Crystal & Space group & Theory & Remark & Result \\
\hline
orthorhombic Ni2Si(100) contact to cubic BeTe(100), coincidence cell 2 & - & ML-r2SCAN+rVV10 with HSE06 band edges & this method failed a lab check & electron barrier height 1.88 eV \\
Co6Ir4Ga9Al & C2/m & ML-DFT (r2SCAN) & - & ħω_p 3.71 eV \\
Mg3As2(001) & No. 137 & ML-r2SCAN+rVV10 & - & γ_surf 0.76 J/m2 \\
glassy hafnium yttrium zirconium oxide (Y/(Hf+Y+Zr) = 0.22, Zr/(Hf+Y+Zr) = 0.18) & - & ML-r2SCAN with HSE06's shift & a learned potential made the glass; this method failed a lab check & estimated optical gap E_opt from Tauc extrapolation 5.35 eV \\